Neural-network predictions for materials that may not exist (not first-principles results).

With ML-r2SCAN, we obtain for the (001) surface of Ti4Hf2N3 (P42/mnm, No. 136) a surface energy of 2.37 J/m2.
Calculations on the (10-1) surface of Tl3SiNbO5 (Cm, No. 8) with ML-r2SCAN yield a surface energy of 0.25 J/m2.
With ML-PBEsol, we obtain for the (100) surface of MoFe (Pm-3m, No. 221) a surface energy of 3.20 J/m2.
Calculations on the (110) surface of InOsTa2 (P4/mmm, No. 123) with ML-r2SCAN yield a surface energy of 1.78 J/m2.
Calculations on the (11-20) surface of VTa3Ge2C2 (P3m1, No. 156) with ML-PBEsol yield a surface energy of 2.36 J/m2.
With ML-r2SCAN, we obtain for the (103) surface of Mg5Pd6Ga (Immm) a surface energy of 1.27 J/m2.
With ML-r2SCAN+rVV10, we obtain for the (331) surface of LiRuPdSn (F-43m) a surface energy of 1.84 J/m2.
Calculations on the (210) surface of RuTh (Pm-3m, No. 221) with ML-r2SCAN yield a surface energy of 1.23 J/m2.
With ML-r2SCAN, we obtain for the (100) surface of AlY16Si31 (Fmm2, No. 42) a surface energy of 0.99 J/m2.
With ML-r2SCAN, we obtain for the (110) surface of SnZrRh2 (Fm-3m, No. 225) a surface energy of 1.32 J/m2.
With ML-r2SCAN, we obtain for the (110) surface of Hf12Mg3YC4N12 (Fmm2, No. 42) a surface energy of 1.60 J/m2.
With ML-r2SCAN, we obtain for the (110) surface of InLiC (F-43m, No. 216) a surface energy of 1.01 J/m2.